Machine-learning estimates, not calculations

Pt(111)/NaCl(110) stack
functional: surrogate r²SCAN+rVV10
remark: this method failed a lab check: work of separation
work of separation: 0.71 J/m²

P4/mmm Sr2Nb5O9(001) on I41/a BaWO4(001)
functional: surrogate r²SCAN+rVV10
remark: this method failed a lab check: work of separation
work of separation: 1.31 J/m²

Ni₃Sn₄(001)/LaZn(100) stack
functional: surrogate r²SCAN+rVV10
work of separation: 2.32 J/m²

ZrNi₃(0001)/CuGaS₂(103) stack
functional: surrogate r²SCAN+rVV10
remark: this method failed a lab check: work of separation
work of separation: 2.57 J/m²